ML-RPBE predicts that a (111)-oriented Al13Co3 surface [P4/mmm, No. 123] has an adsorption energy of H by RPBE of -0.24 eV.
an ML model of the study of adsorption in HSE06 (starting from r²SCAN's structures) predicts that a (11-1)-oriented GeZn4FeS6 surface [P21, No. 4] has an adsorption energy of H by HSE06 of 0.40 eV.
an ML model of the study of adsorption in HSE06 (starting from r²SCAN's structures) predicts that a (11-21)-oriented ScRhSi surface [P-62m, No. 189] has an adsorption energy of CO by HSE06 of -1.85 eV.
an ML model of the study of adsorption in HSE06+D4 (starting from r²SCAN+rVV10's structures) predicts that the (110) surface of CuIn15O24 [P2/c] has an adsorption energy of S by HSE06+D4 of -0.06 eV.
ML-RPBE gives a (112)-oriented Sc2ZnBi4 surface [P-4m2, No. 115] an adsorption energy of H by RPBE of 0.06 eV.
an ML model of the study of adsorption in HSE06 (starting from r²SCAN's structures) gives a (111)-oriented ZrPtEu surface [F-43m, No. 216] an adsorption energy of CO by HSE06 of -2.35 eV.
an ML model of the study of adsorption in HSE06+D4 (starting from r²SCAN+rVV10's structures) predicts that a (101)-oriented MnZn2Ga2P4 surface [Pbcm, No. 57] has an adsorption energy of O by HSE06+D4 of 0.15 eV.
ML-RPBE predicts that a (11-21)-oriented Zr2Nb3N3 surface [P-6m2, No. 187] has an adsorption energy of N by RPBE of -2.67 eV.